Rough figures, taken from calculations and perturbed at random.

As for In0.9375Al0.0625As0.5P0.5/In0.8125Al0.0625Ga0.125As0.5P0.5 on InP(001), the conduction band discontinuity ΔEc (positive if higher in In0.8125Al0.0625Ga0.125As0.5P0.5) with approximate HSE06 + spin-orbit coupling comes out at about -0.1 eV.
Question: For In0.6875Ga0.3125As/InAs on InP(001), what is the conduction band discontinuity ΔEc (positive if higher in InAs) in approximate HSE06 + spin-orbit coupling? Answer: 0.0 eV.
Modelling BiSc0.5In0.5O3/Ca0.5Pb0.5Hf0.75Ti0.25O3 on BiSc0.5In0.5O3(001) (remark: this method failed a lab check: barrier for electrons) with approximate dielectric-dependent hybrid + spin-orbit coupling, one finds that the conduction band discontinuity ΔEc (positive if higher in Ca0.5Pb0.5Hf0.75Ti0.25O3) is 0.08 eV.
The value we adopt for the approximate HSE06 + spin-orbit coupling conduction band discontinuity ΔEc (positive if higher in InAs0.25P0.75) of In0.75Al0.25As0.5P0.5/InAsP (P content 75%), strained to InP (110) is -0.3 eV.
Approximate HSE06 + spin-orbit coupling predicts the conduction band discontinuity ΔEc (positive if higher in Si0.3125Ge0.6875) for Si/SiGe (Ge content 68.75%), strained to Si0.4375Ge0.5625 (001) to be 0.30 eV.
In the approximate HSE06 + spin-orbit coupling description of ZnSSe (Se content 87.5%)/ZnSeTe (Te content 12.5%), strained to ZnSe0.875Te0.125 (001), the conduction band discontinuity ΔEc (positive if higher in ZnSe0.875Te0.125) is about -0.17 eV.
